# Output of a DFT surrogate (not first-principles results)

Within ML-r2SCAN, RbSmO$_2$ (space group P6$_3$/mmc, no. 194) (temp. 300 K) is found to have an isotopically pure lattice thermal conductivity of 7.0 W m-1 K-1.

lutetium oxybromide (space group P4/nmm, no. 129) was studied in ML-r2SCAN, where its κ$_L$ (avg., isotopically pure, 300 K, r2SCAN-BTE) equals 5.2 W m-1 K-1.

Within ML-r2SCAN, LiLaScSbO6 (space group Pc) is found to have a κ$_L$ (avg., isotopically pure, 300 K, r2SCAN-BTE) of 3.4 W m-1 K-1.

K$_2$Mg$_2$Mo$_2$PbO$_{11}$ (space group Pnma, no. 62) (temperature: 300) was studied in ML-r²SCAN+rVV10, where its κ$_L$ (avg., isotopically pure, 300 K, r2SCAN-BTE) equals 1.14 W m-1 K-1.

Within ML-r2SCAN, KAlTe$_2$ (space group R$\bar{3}$m, no. 166) is found to have a κ$_L$ (avg., isotopically pure, 300 K, r2SCAN-BTE) of 1.87 W m-1 K-1.

SrEr$_2$Se$_4$ (space group Pnma, no. 62) (temp. 300 K) was studied in ML-r²SCAN+rVV10, where its isotopically pure lattice thermal conductivity equals 2.12 W m-1 K-1.

NbSbO$_4$ (space group P$\bar{1}$, no. 2) was studied in ML-r2SCAN, where its κ$_L$ (avg., isotopically pure, 300 K, r2SCAN-BTE) equals 1.78 W m-1 K-1.

Within ML-r2SCAN, B$_4$As$_3$P (space group P$\bar{4}$m2, no. 115) (temperature: 300) is found to have a κ$_L$ (avg., isotopically pure, 300 K, r2SCAN-BTE) of 323 W m-1 K-1.

Within ML-r2SCAN, Ba$_3$Mn$_2$PoO$_8$F$_2$ (space group P$\bar{1}$, no. 2) (temp. 300 K) is found to have an isotopically pure lattice thermal conductivity of 1.57 W m-1 K-1.

Within ML-r2SCAN, Mg$_5$Zr$_2$Ti$_3$N$_{10}$ (space group R$\bar{3}$m, no. 166) (temp. 300 K) is found to have an isotopically pure lattice thermal conductivity of 7.4 W m-1 K-1.

CsMg4(BO3)3 (space group P2/c) (at 300 K) was studied in ML-r2SCAN, where its isotopically pure lattice thermal conductivity equals 2.95 W m-1 K-1.

ZnInAsTe (space group R3m, no. 160) was studied in ML-r2SCAN, where its κ$_L$ (avg., isotopically pure, 300 K, r2SCAN-BTE) equals 12.4 W m-1 K-1.